A fitted model's guesses for materials that may not exist (not calculations):

ML-r²SCAN+rVV10 run on (101) tetragonal OSc2Y2 surface (space group P4/mmm, #123) finished: γ_surf = 1.4 J/m^2
ML-r2SCAN run on (013) orthorhombic Mg2Ni2Pd surface (space group Immm, #71) finished: γ_surf = 1.5 J/m^2